# Output of a DFT surrogate (not simulated directly)

TiTe2/single-layer GeS contact by ML-r²SCAN+rVV10 => unrelaxed interfacial cleavage energy 0.30 J/m2
rocksaline MgWN2 by ML-r²SCAN, quasi-harmonic to first order => direction-averaged linear expansion coefficient αL(300 K) computed with the r2SCAN functional 5.2 ppm/°C